# Values estimated by a neural network for known or invented materials

formula; space group; system; theory; remark; result
monolayer InSe on IrO2(110); -; -; ML-r2SCAN+rVV10 with HSE06 band edges; this method failed a lab check; Φ_Bn 0.96 eV
trigonal Nd2O2S(0001)/orthorhombic Ni2Si(001) interface; -; -; ML-r2SCAN+rVV10; this method failed a lab check; work of separation per unit area 1.65 J/m²
Ta3Ag gate on a-HfO2, with 4.5 interfacial O atoms per nm²; -; -; ML-DFT-r2SCAN; "a learned potential made the glass; this method failed a lab check"; effective gate work function φ_m,eff 4.00 eV
amorphous Sc43Si22Se35; -; -; ML-r2SCAN+rVV10; a learned potential made the glass; dens. 3.94 g/cm³
AlInY3(010) slab; Cmcm; -; ML-DFT-r2SCAN; -; surface energy per unit area 1.03 J/m²
Sr4Li4Sb3P; P6_3/mmc; -; ML-DFT-HSE06; -; estimated band gap 1.48 eV
SnHf2GeO8; I-42m; -; ML-DFT-r2SCAN; -; estimated band gap 4.08 eV
TiHfB4O10; P2/c; -; ML-DFT-r2SCAN; -; m_e* 9.4 m_0
BaCoC; P4/nmm; (001) surface; ML-r2SCAN+rVV10; -; surface energy per unit area 0.37 J/m²
Ga6RbAsS11; I-4m2; -; ML-DFT-r2SCAN; -; r2SCAN electronic dielectric constant 4.96
Zn3BeCa15O19; C2; -; ML-DD-RSH-CAM with spin-orbit coupling; -; estimated band gap 6.30 eV
SnTc2O8; P-3; (0001) surface; ML-r2SCAN+rVV10; -; E_vac − E_VBM 7.37 eV
TiY2; P6/mmm; (0001) surface; ML-DFT-r2SCAN; -; WF 3.20 eV
AlPd2Ca2; Fdd2; -; ML-DFT-HSE06; -; estimated band gap 0.00 eV
In2CuTe4(001) slab; I-42m; -; ML-DFT-r2SCAN; -; WF 5.25 eV
ZnGa2Te4 (zinc gallium telluride); I-42m; -; ML-r2SCAN+rVV10; -; heat of formation -0.43 eV atom⁻¹